HgBeSe2 (P3_221, no. 154) by ML-r²SCAN+rVV10 → average LTC at 300 K excluding isotope scattering, from r2SCAN Boltzmann transport calculations 1.9 W/m·K
AgNa3I4(110) surface (P-43m, no. 215) by ML-DFT-r2SCAN → specific surface energy 0.1 J m⁻²
Cmcm Ca3VN3(001) on P63/mmc MoTe2(0001) by ML-r²SCAN+rVV10 with HSE06 band edges → valence band step from the substrate to the film 0.1 eV
Ba2Rh3(001) surface (Cmce, no. 64) by ML-DFT-r2SCAN → specific surface energy 0.6 J m⁻²
Sn2SbSe(110) surface (P4mm, no. 99) by ML-r²SCAN+rVV10 → specific surface energy 0.4 J m⁻²
MgS (magnesium sulfide) (Fm-3m, no. 225), substitutional Ba impurity at the S site, under the most favorable growth conditions for the defect by ML-r²SCAN with HSE06 band edges (remark: further charges may be stable) → ΔHf (EF = E_VBM + Eg/2) 4.5 eV
InP0.5625Sb0.4375/In0.3125Al0.6875As0.25Sb0.75, coherently strained to (001)-oriented InAs by ML-HSE06 + spin-orbit coupling (remark: this method failed a lab check) → conduction band step from the first layer to the second layer 0.8 eV
Bi12SiO20(100) on a Bi2SiO5(100) substrate by ML-r²SCAN+rVV10 with HSE06 band edges → valence band step from the substrate to the film 0.4 eV
CaMn2O4(103) surface (Fddd, no. 70), from the bulk band edges by ML-DFT-HSE06 → valence band maximum below the vacuum level 6.1 eV
Ca2ZnO3(110) surface (Imm2, no. 44) by ML-DFT-r2SCAN → specific surface energy 0.8 J m⁻²
amorphous As20Ge24S52Sb4 by ML-r²SCAN+D3 (remark: a learned potential made the glass) → E_form -0.2 eV/atom
ZnSO4 (Pnma), B on S's site by ML-DFT-HSE06 (remark: further charges may be stable) → (+/0) donor level above the valence band 0.7 eV
BaSiAsP (Cc, no. 9), substitutional K impurity at the Ba site, under the most favorable growth conditions for the defect by ML-r²SCAN with HSE06 band edges (remark: further charges may be stable) → ΔHf (EF = E_VBM + Eg/2) 0.2 eV
BiScO3/LaLuO3, coherently strained to (001)-oriented BiAl0.25Sc0.75O3 by an ML model of a dielectric-dependent hybrid + spin-orbit coupling (remark: this method failed a lab check) → conduction band step from the first layer to the second layer 2.7 eV
Hf3Ni2Pd2P4 (Pm, no. 6) by ML-DFT-r2SCAN → intraband plasma frequency 1.1 eV
Sc5NbCo4IrPd2 (P4/mmm, no. 123) by ML-DFT-r2SCAN → B0 135 GPa
WMo2Se2O4 (R3m) by ML-HSE06+D3 → predicted band gap Eg 1.3 eV
Be4Al7BO16 (P1, no. 1) by ML-DFT-r2SCAN → electronic part of the relative permittivity (εel) 3.0
monolayer GaSe supported on Nb(110) by ML-r²SCAN+rVV10 with HSE06 band edges (remark: this method failed a lab check) → n-SBH 1.5 eV
V8Al7 (P42/mnm) by ML-DFT-r2SCAN → predicted band gap Eg 0.0 eV
Na2Sc3Ta2InAg4Se14 (Cc) by ML-DFT-HSE06 → electronic part of the relative permittivity (εel) 6.2
CuAu4Ga2(0001) surface (R-3m, no. 166) by ML-DFT-r2SCAN → O adsorption energy (r2SCAN) 2.1 eV
β-AlIn0.5Ga0.5O3/β-Al1.25In0.25Ga0.5O3, coherently strained to (010)-oriented β-Al0.75Ga1.25O3 by an ML model of a dielectric-dependent hybrid + spin-orbit coupling (remark: this method failed a lab check) → valence band step from the second layer to the first layer 0.1 eV
YRe4P2(211) surface (P4_2/mnm, no. 136) by ML-RPBE → E_ads(N) from RPBE -1.1 eV
ScZr (R-3m, no. 166) by ML-rev-vdW-DF2 → E_form 0.0 eV/atom
Rb2NpI5Cl (I4mm, no. 107) by ML-r²SCAN+rVV10 → predicted band gap Eg 1.3 eV
amorphous Hf0.71Zn0.29O1.71 by ML-r²SCAN+rVV10 (remark: a learned potential made the glass) → E_form -3.3 eV/atom
ZnO/In0.0625Al0.9375N on AlN(0001) by ML-HSE06 + spin-orbit coupling (remark: this method failed a lab check) → valence band step from the second layer to the first layer 0.8 eV
amorphous SiO2/HfO2 with an oxide layer of 75% V and 25% Ho by ML-DFT-r2SCAN (remark: a learned potential made the glass; this method failed a lab check; the HfO2 is largely crystalline) → gate threshold voltage shift -0.20 V
In2S2BrF (Pmm2, no. 25) by ML-r²SCAN+rVV10 → average electron effective mass 0.26 m0
Ru(0001) on Ta2O5(100) (B-type pentoxide structure) by ML-r²SCAN+rVV10 (remark: this method failed a lab check) → W_sep 1.4 J m⁻²
ZnS0.3125Te0.6875/In0.1875Ga0.8125As, coherently strained to (001)-oriented InP by ML-HSE06 + spin-orbit coupling (remark: this method failed a lab check) → conduction band step from the first layer to the second layer -0.8 eV